## Rb2SrCdTe2 (Pmc21)
ML-r²SCAN+rVV10 results
predicted minimum direct energy gap: 1.07 eV

## monoclinic Eu2MnTa2O8 (C2/c, #15)
ML-r²SCAN+U results
predicted minimum direct energy gap: 0.64 eV

## Li2WO3(TeO3) (P213)
ML-HSE06 results
predicted minimum direct energy gap: 5.28 eV

## monoclinic Ba2SrNb3Sb2PO18 (Pm, #6)
ML-r2SCAN results
predicted minimum direct energy gap: 3.21 eV

## tetragonal Rb5AlF8 (I-4, #82)
ML-HSE06 results
predicted minimum direct energy gap: 7.47 eV

## orthorhombic CsKSnHgTe4 (Fdd2, #43)
ML-r²SCAN+rVV10 results
predicted minimum direct energy gap: 1.23 eV

## tetragonal KAcGeO4 (P4/nmm, #129)
ML-r2SCAN results
predicted minimum direct energy gap: 3.86 eV

## monoclinic Ba12SrTi2As2O28 (P2_1/c, #14)
ML-HSE06 results
predicted minimum direct energy gap: 4.60 eV